Surrogate-model predictions

formula	functional	remark	ideal work of separation [J/m²]
Ta2Se3(10-1)/TaRuSb(110) stack	ML-estimated r2SCAN+rVV10	this method failed a lab check: work of separation	1.1
ThRh3(100)/Ni3S2(10-11) stack	ML-estimated r2SCAN+rVV10	-	3.3
ThGe(100)/Si(100) stack	ML-estimated r2SCAN+rVV10	this method failed a lab check: work of separation	1.8
P4/mmm MnPt(110) on I-42d CuInS2(110)	ML-estimated r2SCAN+rVV10	this method failed a lab check: work of separation	1.6
Co2AlSi2(0001)/Pd20Te7(11-20) stack	ML-estimated r2SCAN+rVV10	-	2.9
BeTe(110)/IrF3(10-14) stack	ML-estimated r2SCAN+rVV10	-	2.3
P4/mmm NbRu(110) on Pm-3m ThRh3(100)	ML-estimated r2SCAN+rVV10	-	5.5
PtCoO2(0001)/InAs(111)A stack	ML-estimated r2SCAN+rVV10	this method failed a lab check: work of separation	3.8